Predictions of a model fitted to DFT for known or invented materials (not simulated directly).

ZrGe$_{2}$/GaAs(001) metal-semiconductor junction / ML-r2SCAN / interface energy 0.17 J/m²
melt-quenched amorphous cobalt-boron-carbon (55 at.% Co, 29 at.% B and 16 at.% C) / ML-r2SCAN (remark: a learned potential made the glass) / density 7.46 g/cm³
ordered DyI$_{1.5}$Br$_{1.5}$ (10-10) in P-6, from the bulk band edges / ML-r2SCAN+rVV10 (remark: 4f levels left out) / ionization energy 6.81 eV
Ba8Si2BiSbTe7 in C2/c / ML-r2SCAN / electronic permittivity by r2SCAN 6.86